# Surrogate-model predictions for known or invented materials (not calculations)

With ML-r2SCAN with HSE06's shift, we obtain for (Al2O3)0.307(HfO2)0.379(MgO)0.314 glass (remark: a learned potential made the glass; this method failed a lab check) a predicted Tauc gap of 5.8 eV.
With ML-r2SCAN with HSE06's shift, we obtain for (Bi2O3)0.37(Ta2O5)0.35(Al2O3)0.28 glass (remark: a learned potential made the glass; this method failed a lab check) a predicted Tauc gap of 4.1 eV.
Calculations on Ta56Ge44 glass with ML-r2SCAN with HSE06's shift (remark: a learned potential made the glass; this method failed a lab check) yield a predicted Tauc gap of 2.7 eV.
Calculations on (SiO2)0.864(B2O3)0.119(Al2O3)0.017 glass with ML-r2SCAN with HSE06's shift (remark: a learned potential made the glass; this method failed a lab check) yield a predicted Tauc gap of 8.1 eV.
With ML-r2SCAN with HSE06's shift, we obtain for Ge9Si12Se79 glass (remark: a learned potential made the glass; this method failed a lab check) a predicted Tauc gap of 1.7 eV.
With ML-r2SCAN with HSE06's shift, we obtain for (Al2O3)0.266(SiO2)0.392(ZrO2)0.342 glass (remark: a learned potential made the glass; this method failed a lab check) a predicted Tauc gap of 5.6 eV.
Calculations on (La2O3)0.639(MgO)0.361 glass with ML-r2SCAN with HSE06's shift (remark: a learned potential made the glass; this method failed a lab check) yield a predicted Tauc gap of 4.9 eV.
With ML-r2SCAN with HSE06's shift, we obtain for As36Se11S53 glass (remark: a learned potential made the glass; this method failed a lab check) a predicted Tauc gap of 2.0 eV.
Calculations on Ga35Sb7Se58 glass with ML-r2SCAN with HSE06's shift (remark: a learned potential made the glass; this method failed a lab check) yield a predicted Tauc gap of 1.6 eV.
With ML-r2SCAN with HSE06's shift, we obtain for amorphous Si19Ge34Se47 (remark: a learned potential made the glass; this method failed a lab check) a predicted Tauc gap of 1.1 eV.
With ML-r2SCAN with HSE06's shift, we obtain for K0.44Hf0.28Zr0.28O0.925N0.276 glass (remark: a learned potential made the glass; this method failed a lab check) a predicted Tauc gap of 3.6 eV.
With ML-r2SCAN with HSE06's shift, we obtain for amorphous As43Ga28Pb18Se11 (remark: a learned potential made the glass; this method failed a lab check) a predicted Tauc gap of 0.8 eV.
With ML-r2SCAN with HSE06's shift, we obtain for (ZnO)0.67(GeO2)0.26(CaO)0.07 glass (remark: a learned potential made the glass; this method failed a lab check) a predicted Tauc gap of 2.9 eV.
With ML-r2SCAN with HSE06's shift, we obtain for (Nb2O5)0.52(La2O3)0.48 glass (remark: a learned potential made the glass; this method failed a lab check) a predicted Tauc gap of 4.6 eV.
Calculations on (SiO2)0.734(Al2O3)0.266 glass with ML-r2SCAN with HSE06's shift (remark: a learned potential made the glass; this method failed a lab check) yield a predicted Tauc gap of 6.4 eV.
Calculations on Ge6P58Se36 glass with ML-r2SCAN with HSE06's shift (remark: a learned potential made the glass; this method failed a lab check) yield a predicted Tauc gap of 1.4 eV.
With ML-r2SCAN with HSE06's shift, we obtain for amorphous Si64Y23Sr13 oxide (remark: a learned potential made the glass; this method failed a lab check) a predicted Tauc gap of 6.5 eV.
Calculations on Ge49Sb9Te23Se19 glass with ML-r2SCAN with HSE06's shift (remark: a learned potential made the glass; this method failed a lab check) yield a predicted Tauc gap of 0.4 eV.
With ML-r2SCAN with HSE06's shift, we obtain for Ge8Te38S54 glass (remark: a learned potential made the glass; this method failed a lab check) a predicted Tauc gap of 0.9 eV.
Calculations on B0.54In0.46O0.719N0.521 glass with ML-r2SCAN with HSE06's shift (remark: a learned potential made the glass; this method failed a lab check) yield a predicted Tauc gap of 2.9 eV.
With ML-r2SCAN with HSE06's shift, we obtain for amorphous Zr77Al23 oxynitride with 46% N (remark: a learned potential made the glass; this method failed a lab check) a predicted Tauc gap of 3.2 eV.
With ML-r2SCAN with HSE06's shift, we obtain for amorphous B51Co49 oxide (remark: a learned potential made the glass; this method failed a lab check) a predicted Tauc gap of 4.1 eV.
Calculations on amorphous B38In9Se53 with ML-r2SCAN with HSE06's shift (remark: a learned potential made the glass; this method failed a lab check) yield a predicted Tauc gap of 2.2 eV.
Calculations on amorphous Al24Ag15Te61 with ML-r2SCAN with HSE06's shift (remark: a learned potential made the glass; this method failed a lab check) yield a predicted Tauc gap of 1.0 eV.
Calculations on (TiO2)0.627(Nb2O5)0.107(GeO2)0.189(Ta2O5)0.077 glass with ML-r2SCAN with HSE06's shift (remark: a learned potential made the glass; this method failed a lab check) yield a predicted Tauc gap of 4.2 eV.
Calculations on Hf39Na36Se25 glass with ML-r2SCAN with HSE06's shift (remark: a learned potential made the glass; this method failed a lab check) yield a predicted Tauc gap of 2.3 eV.
With ML-r2SCAN with HSE06's shift, we obtain for (SiO2)0.45(TiO2)0.28(PbO)0.27 glass (remark: a learned potential made the glass; this method failed a lab check) a predicted Tauc gap of 4.1 eV.
With ML-r2SCAN with HSE06's shift, we obtain for (SnO2)0.59(GeO2)0.27(SrO)0.09(ZnO)0.05 glass (remark: a learned potential made the glass; this method failed a lab check) a predicted Tauc gap of 2.7 eV.
Calculations on (Al2O3)0.29(SrO)0.473(Lu2O3)0.237 glass with ML-r2SCAN with HSE06's shift (remark: a learned potential made the glass; this method failed a lab check) yield a predicted Tauc gap of 5.0 eV.
Calculations on Sn17As5Se78 glass with ML-r2SCAN with HSE06's shift (remark: a learned potential made the glass; this method failed a lab check) yield a predicted Tauc gap of 1.3 eV.
Calculations on (TeO2)0.759(TiO2)0.171(Y2O3)0.07 glass with ML-r2SCAN with HSE06's shift (remark: a learned potential made the glass; this method failed a lab check) yield a predicted Tauc gap of 3.6 eV.
With ML-r2SCAN with HSE06's shift, we obtain for (WO3)0.733(TiO2)0.22(La2O3)0.047 glass (remark: a learned potential made the glass; this method failed a lab check) a predicted Tauc gap of 4.1 eV.